Surrogate-model predictions

Si at a N site beside substitutional As on the N sublattice in wurtzite AlN was studied in ML-HSE06 (remark: shallow levels aren't counted), where its CBM-referenced depth of ε(+1/0) equals 2.89 eV.
Within ML-predicted HSE06, the C interstitial immediately neighbouring the Br_O substitutional defect in cubic Sc2O3 (remark: shallow levels aren't counted) is found to have a ε(+1/-1) measured down from the conduction band edge of 2.05 eV.